ML-r2SCAN with HSE06 band edges gives Zr5Si3/Ge (110) (remark: this method failed a lab check) a Schottky barrier height for electrons of 0.52 eV.

ML-r2SCAN with HSE06 band edges predicts that VRh3/SiGe (001) (remark: this method failed a lab check) has a Schottky barrier height for electrons of 0.77 eV.

ML-r2SCAN with HSE06 band edges predicts that LaPd3/SiGe (001) (remark: this method failed a lab check) has a Schottky barrier height for electrons of 0.63 eV.

ML-r2SCAN with HSE06 band edges predicts that IrO2/3C-SiC (110) (remark: this method failed a lab check) has a Schottky barrier height for electrons of 1.07 eV.